Estimates for ideal, clean interfaces

surrogate r2SCAN+rVV10 gives a KF(100) [Fm-3m]/RuAs<sub>2</sub>(010) [Pnnm] junction a work of separation of 0.24 J/m². surrogate r2SCAN+rVV10 gives an Ag(111) [Fm-3m]/Au(100) [Fm-3m] junction a work of separation of 2.36 J/m². surrogate r2SCAN+rVV10 gives a W<sub>2</sub>C(010) [Pbcn]/Ta<sub>2</sub>N(10-10) [P-31m] junction a work of separation of 6.89 J/m². surrogate r2SCAN+rVV10 gives a Li(111) [Im-3m]/BeO<sub>2</sub>H<sub>2</sub>(011) [P2<sub>1</sub>2<sub>1</sub>2<sub>1</sub>] junction (remark: this method failed a lab check: work of separation) a work of separation of 0.7 J/m². surrogate r2SCAN+rVV10 gives an YCu<sub>5</sub>(10-10) [P6/mmm]/RbF(100) [Fm-3m] junction (remark: this method failed a lab check: work of separation) a work of separation of 0.67 J/m². surrogate r2SCAN+rVV10 predicts that a LiTl(100) [Pm-3m]/MgO(100) [Fm-3m] junction (remark: this method failed a lab check: work of separation) has a work of separation of 0.62 J/m². surrogate r2SCAN+rVV10 gives a Sb<sub>2</sub>TeSe<sub>2</sub>(0001) [R3m]/Te<sub>2</sub>O<sub>5</sub>(001) [P2<sub>1</sub>] junction a work of separation of 0.26 J/m². surrogate r2SCAN+rVV10 predicts that a Co<sub>2</sub>MnGe(111) [Fm-3m]/La<sub>2</sub>O<sub>3</sub>(01-11) [P-3m1] junction (remark: this method failed a lab check: work of separation) has a work of separation of 1.74 J/m². surrogate r2SCAN+rVV10 predicts that P21/m Ir4Si5(001) on I-4 InPS4(100) (remark: this method failed a lab check: work of separation) has a work of separation of 1.1 J/m². surrogate r2SCAN+rVV10 gives Fm-3m Tl2PtCl6(111) on a Pnma BaH2(001) substrate a work of separation of 0.57 J/m². surrogate r2SCAN+rVV10 gives a K<sub>3</sub>OI(100) [Pm-3m]/HfO<sub>2</sub>(100) [Pca2<sub>1</sub>] junction a work of separation of 2 J/m². surrogate r2SCAN+rVV10 gives F-43m ScAuSn(110) on Fm-3m K2O(110) a work of separation of 2.09 J/m².